| formula | space group | case | functional | electron effective mass m* [mₑ] |
|---|---|---|---|---|
| Zn2Mg3Ge2Si3As10 | Pmc21 | carriers: electrons | ML-HSE06 with spin-orbit coupling where it matters | 0.196 |
| NiCr₃Al₂Sc₉Sb₃S₁₇ | R3m, rhombohedral | - | ML-r²SCAN | 1.30 |
| K2PbNpS4 | P2/m | - | ML-r2SCAN+rVV10 | 8.9 |
| Sb₂F₇ | P2₁/m, monoclinic | - | ML-r²SCAN | 1.57 |
| HfCO₄ | P1, triclinic | - | ML-r2SCAN+rVV10 | 2.54 |
| CH₁₀Cl₃MnBrO₂ | P2₁/c, monoclinic | - | ML-r2SCAN+U+rVV10 | 0.71 |
| Ho2Be2GeO7 | P-421m | - | ML-r2SCAN+rVV10, without spin-orbit coupling, over all directions | 0.49 |
| SnZnC₂O₆ | R3̄, rhombohedral | - | ML-r²SCAN | 1.20 |